Machine-learning estimates, not calculations

[ML-HSE06] corundum (Al2O3), substitutional Sn impurity at the Al site adjacent to the Ni interstitial (Sn_Al–Ni_i) (remark: shallow levels aren't counted): (4+/3+) CTL above the VBM = 0.21 eV
[surrogate HSE06] 4H-SiC, substitutional P impurity at the C site adjacent to the Co interstitial (P_C–Co_i) (remark: shallow levels aren't counted): (3+/2+) CTL above the VBM = 0.04 eV
[surrogate HSE06] HfO2 [Pca21], Lu on Hf's site next to Zr on Hf's site (remark: shallow levels aren't counted): (0/1-) CTL above the VBM = 0.56 eV